Surrogate-model predictions

Calculations on Cu at a site normally held by Sn next to P on the O sublattice in litharge-type SnO with surrogate HSE06 (remark: shallow levels aren't counted) yield a (0/-1) level measured from the valence band maximum of 0.56 eV. Calculations on a Lu atom occupying a Si site paired with a Pd atom occupying a Ge site in zinc-blende SiGe (F-43m) (an ordered alloy) with surrogate HSE06 (remark: shallow levels aren't counted) yield a -1/-2 level, VBM-referenced of 0.98 eV. Calculations on interstitial Cu next to interstitial K in ZB GaAs with surrogate HSE06 (remark: shallow levels aren't counted) yield a E(+2/0) − E_VBM of 0.99 eV. With surrogate HSE06, we obtain for the nearest-neighbour pair of the Li_i defect and the V_O defect in alpha-quartz SiO2 (P3221) (remark: shallow levels aren't counted) a +1/0 thermodynamic level (from VBM) of 5.91 eV. With ML-predicted HSE06, we obtain for a Fe atom occupying an Al site paired with Ga substituting for Al in alpha-Al2O3 (R-3c) (remark: shallow levels aren't counted) a ε(-3/-4) referenced to the valence band edge of 8.09 eV. With ML-predicted HSE06, we obtain for one Te atom in place of a host O atom paired with interstitial Cr at nearest-neighbour distance in rutile TiO2 (remark: shallow levels aren't counted) a transition level for +2/+1 relative to the VBM of 2.37 eV. With estimated HSE06, we obtain for the Ga_Hf substitutional defect immediately neighbouring a vacancy on the O sublattice in hafnon, HfSiO4 (remark: shallow levels aren't counted) a transition level above valence band (-1/-3) of 6.32 eV. Calculations on the Be-on-Si substitution in the first coordination shell of an extra Co atom between lattice sites in 4H-SiC with estimated HSE06 (remark: shallow levels aren't counted) yield a transition level above valence band (0/-1) of 1.59 eV.